Machine-learning estimates, not calculations

ML-HSE06 run on fluorite CaF2, In interstitial [+3] finished: migration barrier = 2.3 eV
ML-HSE06 run on Si3N4 (space group P63/m), C_i in charge state -2, β-phase finished: migration enthalpy = 1.03 eV
estimated r2SCAN run on SiO2 (space group P3221), N(i) carrying total charge +1, α-quartz finished: migration barrier = 1.35 eV
ML-predicted r2SCAN run on GaAs (space group F-43m), vacancy-mediated O diffusion, zinc-blende, on As's site, paired with a vacancy of As, charge -2 finished: kinetic barrier to long-range diffusion = 2.87 eV
ML-estimated r2SCAN run on zinc-blende ZnSe, La_Zn–V_Zn pair in charge state -1 finished: migration energy = 1.84 eV
ML-predicted r2SCAN run on Sc2O3 (space group Ia-3), Be migration by the interstitial mechanism, bixbyite, charge +2 finished: diffusion barrier = 1.87 eV
ML-r2SCAN run on GaSb (space group F-43m), interstitial Ti carrying total charge 0, zinc-blende finished: migration barrier = 1.12 eV
ML-estimated r2SCAN run on TiC (space group Fm-3m), vacancy-mediated gold diffusion, rock-salt, on Ti's site, paired with a vacancy of Ti finished: kinetic barrier to long-range diffusion = 5.24 eV